Estimates from a network trained on simulations for known or invented materials (not calculations)

Compound	Theory	Remark	Estimated E<sub>g</sub> (Tauc) [eV]
melt-quenched amorphous Al-Sc-Zr-O-N (cation ratio Al:Sc:Zr = 78:16:6, N/(N+O) = 0.1)	ML-r2SCAN with HSE06's shift	a learned potential made the glass; this method failed a lab check	5.01
melt-quenched amorphous BaLuZrO<sub>x</sub> (Ba:Lu:Zr = 79:11:10)	ML-r2SCAN with HSE06's shift	a learned potential made the glass; this method failed a lab check	3.90
melt-quenched amorphous Te<sub>0.39</sub>Ti<sub>0.28</sub>La<sub>0.18</sub>Ga<sub>0.15</sub>O<sub>x</sub>	ML-r2SCAN with HSE06's shift	a learned potential made the glass; this method failed a lab check	3.83
melt-quenched amorphous SrSiO<sub>x</sub> (Sr:Si = 89:11)	ML-r2SCAN with HSE06's shift	a learned potential made the glass; this method failed a lab check	3.98
melt-quenched amorphous Zr<sub>0.45</sub>Zn<sub>0.4</sub>Ta<sub>0.15</sub>O<sub>x</sub>	ML-r2SCAN with HSE06's shift	a learned potential made the glass; this method failed a lab check	4.79
melt-quenched amorphous P<sub>0.42</sub>Nb<sub>0.28</sub>Ti<sub>0.2</sub>Si<sub>0.1</sub>O<sub>x</sub>	ML-r2SCAN with HSE06's shift	a learned potential made the glass; this method failed a lab check	4.23
melt-quenched amorphous Nb<sub>0.74</sub>Si<sub>0.26</sub>O<sub>x</sub>	ML-r2SCAN with HSE06's shift	a learned potential made the glass; this method failed a lab check	4.32
amorphous Ni84Nb12Ti4 oxide	ML-r2SCAN with HSE06's shift	a learned potential made the glass; this method failed a lab check	3.98
melt-quenched amorphous Si<sub>0.51</sub>Mg<sub>0.44</sub>La<sub>0.05</sub>O<sub>x</sub>	ML-r2SCAN with HSE06's shift	a learned potential made the glass; this method failed a lab check	6.41
amorphous Ti62Al38 oxide	ML-r2SCAN with HSE06's shift	a learned potential made the glass; this method failed a lab check	4.12
melt-quenched amorphous Ge–Te–Se (72 at.% Ge, 17 at.% Te and 11 at.% Se)	ML-r2SCAN with HSE06's shift	a learned potential made the glass; this method failed a lab check	0.37
melt-quenched amorphous Al-Si-Hf-O-N (cation ratio Al:Si:Hf = 69:19:12, N/(N+O) = 0.5)	ML-r2SCAN with HSE06's shift	a learned potential made the glass; this method failed a lab check	4.28
melt-quenched amorphous Si<sub>0.42</sub>B<sub>0.33</sub>Al<sub>0.25</sub>O<sub>x</sub>	ML-r2SCAN with HSE06's shift	a learned potential made the glass; this method failed a lab check	7.15
melt-quenched amorphous HfPbO<sub>x</sub> (Hf:Pb = 87:13)	ML-r2SCAN with HSE06's shift	a learned potential made the glass; this method failed a lab check	4.41
melt-quenched amorphous Ga–Ge–Te (54 at.% Ga, 11 at.% Ge and 35 at.% Te)	ML-r2SCAN with HSE06's shift	a learned potential made the glass; this method failed a lab check	0.75
amorphous Hf79La13Sc8 oxide	ML-r2SCAN with HSE06's shift	a learned potential made the glass; this method failed a lab check	5.51